Surrogate-model predictions

ML-predicted DFT-HSE06 run on zinc-blende InP (F-43m), C on In's site next to interstitial Li (remark: shallow levels aren't counted) finished: (+2/0) thermodynamic transition level above the valence band edge = 0.84 eV
estimated DFT-HSE06 run on m-zirconia, In incorporated on the Zr sublattice adjacent to C at an interstitial site (remark: shallow levels aren't counted) finished: (-2/-3) thermodynamic transition level above the valence band edge = 3.86 eV
ML-predicted DFT-HSE06 run on β-Ga2O3 (C2/m), Ca on Ga's site next to P on Ga's site (remark: shallow levels aren't counted) finished: (+1/-1) thermodynamic transition level above the valence band edge = 4.04 eV
estimated DFT-HSE06 run on zircon-type hafnium silicate, Mg incorporated on the Hf sublattice adjacent to Ta incorporated on the Si sublattice (remark: shallow levels aren't counted) finished: (-2/-3) thermodynamic transition level above the valence band edge = 6.62 eV
ML-DFT-HSE06 run on zinc-blende CdTe (F-43m), As on Cd's site next to Ti on Cd's site (remark: shallow levels aren't counted) finished: (+2/+1) thermodynamic transition level above the valence band edge = 0.56 eV
surrogate DFT-HSE06 run on bixbyite In2O3 (Ia-3), Y on In's site next to interstitial N (remark: shallow levels aren't counted) finished: (0/-1) thermodynamic transition level above the valence band edge = 2.23 eV
estimated DFT-HSE06 run on zinc blende GeSi, Ba incorporated on the Ge sublattice adjacent to a Si vacancy, ordered alloy (remark: shallow levels aren't counted) finished: (+1/0) thermodynamic transition level above the valence band edge = 0.11 eV
estimated DFT-HSE06 run on rhombohedral LaAlO3 (R-3c), P on La's site next to a vacancy of La (remark: shallow levels aren't counted) finished: (-3/-5) thermodynamic transition level above the valence band edge = 4.6 eV
ML-predicted DFT-HSE06 run on α-quartz SiO2 (P3221), B on Si's site next to interstitial Si (remark: shallow levels aren't counted) finished: (+2/+1) thermodynamic transition level above the valence band edge = 0.15 eV
ML-predicted DFT-HSE06 run on HZO (HfZrO₄) (Pc, No. 7), O vacancy adjacent to Mn at an interstitial site, ordered alloy (remark: shallow levels aren't counted) finished: (0/-1) thermodynamic transition level above the valence band edge = 4.55 eV
ML-estimated DFT-HSE06 run on aluminum nitride (AlN), Sr incorporated on the Al sublattice adjacent to H at an interstitial site (remark: shallow levels aren't counted) finished: (0/-2) thermodynamic transition level above the valence band edge = 4.19 eV
ML-predicted DFT-HSE06 run on ferroelectric orthorhombic hafnium oxide, Re incorporated on the Hf sublattice adjacent to an O vacancy (remark: shallow levels aren't counted) finished: (0/-1) thermodynamic transition level above the valence band edge = 4.4 eV
ML-estimated DFT-HSE06 run on 4H-silicon carbide (P6₃mc, No. 186), Ti incorporated on the Si sublattice adjacent to Y incorporated on the C sublattice (remark: shallow levels aren't counted) finished: (0/-1) thermodynamic transition level above the valence band edge = 2.02 eV
ML-estimated DFT-HSE06 run on beta-silicon nitride, Ag incorporated on the Si sublattice adjacent to O incorporated on the N sublattice (remark: shallow levels aren't counted) finished: (-1/-2) thermodynamic transition level above the valence band edge = 2.15 eV
ML-DFT-HSE06 run on silicon (Si), Cu at an interstitial site adjacent to a Si interstitial (remark: shallow levels aren't counted) finished: (+1/0) thermodynamic transition level above the valence band edge = 0.46 eV
ML-DFT-HSE06 run on InGaZnO4 (P2/m), Sc on In's site next to Se on O's site, an ordered alloy (remark: shallow levels aren't counted) finished: (+4/+2) thermodynamic transition level above the valence band edge = 0.29 eV
surrogate DFT-HSE06 run on carbon (C) (Fd3̄m, No. 227), Be at an interstitial site adjacent to Li at an interstitial site (remark: shallow levels aren't counted) finished: (+1/0) thermodynamic transition level above the valence band edge = 4.08 eV
ML-estimated DFT-HSE06 run on gallium nitride (GaN), Mo incorporated on the Ga sublattice adjacent to F at an interstitial site (remark: shallow levels aren't counted) finished: (+2/+1) thermodynamic transition level above the valence band edge = 1.22 eV
ML-predicted DFT-HSE06 run on cuprous oxide (Cu₂O) (Pn3̄m, No. 224), Mo incorporated on the Cu sublattice adjacent to Y incorporated on the Cu sublattice (remark: shallow levels aren't counted) finished: (+2/+1) thermodynamic transition level above the valence band edge = 0.97 eV
ML-estimated DFT-HSE06 run on gallium arsenide (GaAs), In incorporated on the Ga sublattice adjacent to N at an interstitial site (remark: shallow levels aren't counted) finished: (+1/0) thermodynamic transition level above the valence band edge = 0.29 eV
ML-predicted DFT-HSE06 run on h-boron nitride, F incorporated on the N sublattice adjacent to Ti incorporated on the B sublattice (remark: shallow levels aren't counted) finished: (+3/+2) thermodynamic transition level above the valence band edge = 0.67 eV
surrogate DFT-HSE06 run on cubic zinc sulfide, F incorporated on the S sublattice adjacent to Ni incorporated on the Zn sublattice (remark: shallow levels aren't counted) finished: (+1/0) thermodynamic transition level above the valence band edge = 1.62 eV
estimated DFT-HSE06 run on rutile germanium dioxide (P4₂/mnm, No. 136), Si incorporated on the Ge sublattice adjacent to Cr at an interstitial site (remark: shallow levels aren't counted) finished: (+3/+2) thermodynamic transition level above the valence band edge = 1.35 eV
ML-DFT-HSE06 run on cubic Y2O3 (Ia-3), Sb on Y's site next to Sn on Y's site (remark: shallow levels aren't counted) finished: (-1/-3) thermodynamic transition level above the valence band edge = 4.92 eV